Machine-learning estimates, not calculations

orthorhombic Sb2Se3(100)/orthorhombic AlInN2(100) [wurtzite (11-20)] | ML-predicted r2SCAN+rVV10 | interfacial work of separation 0.65 J/m2
cubic KCl(100)/cubic ScPtSb(110) | ML-predicted r2SCAN+rVV10 | interfacial work of separation 0.52 J/m2
cubic HfN(100)/cubic RbF(100) | ML-predicted r2SCAN+rVV10 (remark: this method failed a lab check: work of separation) | interfacial work of separation 0.64 J/m2
hexagonal Hf2S(0001)/tetragonal HfSiS(001) | ML-predicted r2SCAN+rVV10 | interfacial work of separation 2.43 J/m2
Sn-ended orthorhombic perovskite-structured SrSnO3(010) with a Sn(100) overlayer | ML-predicted r2SCAN+rVV10 (remark: this method failed a lab check: a work of adhesion's change between two substrates) | interfacial work of separation 1.09 J/m2
orthorhombic CaSO4(100)/cubic TbNiSb(110) | ML-predicted r2SCAN+rVV10 | interfacial work of separation 1 J/m2
cubic ScNiSb(110)/cubic GaP(110) | ML-predicted r2SCAN+rVV10 | interfacial work of separation 1.5 J/m2
rhombohedral Ca2PI(10-14)/rock-salt MgO(100) | ML-predicted r2SCAN+rVV10 | interfacial work of separation 0.48 J/m2
Fm-3m La(111) on R-3m Sb(0001) | ML-predicted r2SCAN+rVV10 | interfacial work of separation 1.39 J/m2
monoclinic ZrSe3(001)/tetragonal ZnGeP2(110) | ML-predicted r2SCAN+rVV10 | interfacial work of separation 0.38 J/m2
P4/nmm Bi2OS2(001) on Fm-3m CaSe(100) | ML-predicted r2SCAN+rVV10 | interfacial work of separation 0.36 J/m2
tetragonal MnAl(001)/defect chalcopyrite ZnAl2Se4(100) | ML-predicted r2SCAN+rVV10 (remark: this method failed a lab check: work of separation) | interfacial work of separation 1.29 J/m2
V(110) on Ga2O3(11−20) (corundum structure) | ML-predicted r2SCAN+rVV10 (remark: this method failed a lab check: a work of adhesion's change between two substrates) | interfacial work of separation 4.25 J/m2
Cmcm YGe3(021) on F-43m GaAs(110) | ML-predicted r2SCAN+rVV10 (remark: this method failed a lab check: work of separation) | interfacial work of separation 1.15 J/m2
Ta-ended aluminium diboride-structured TaB2(0001) with a TiAl(101) overlayer | ML-predicted r2SCAN+rVV10 (remark: this method has passed no lab check, and failed one on pairs that react) | interfacial work of separation 4.6 J/m2
fcc Al(111)/bcc Ta(111) | ML-predicted r2SCAN+rVV10 | interfacial work of separation 4.32 J/m2